Crystal  Symmetry  System  Method  Remark  Result
trigonal Ni₂ZnP₂(101̄3) slab  P3̄m1  -  ML-r²SCAN  -  work function 4.9 eV
PtN2O5  C2/c  Cl on O's site  ML-DD-RSH-CAM  further charges may be stable  transition level above valence band (+1/0) 1.5 eV
Nb2RuIr  P4/mmm  -  ML-r²SCAN  -  estimated band gap 0.0 eV
non-crystalline Fe₇Ge₆₀Te₂₅S₈ (at.%)  -  -  ML-r2SCAN+rVV10  a learned potential made the glass  Young's modulus 46 GPa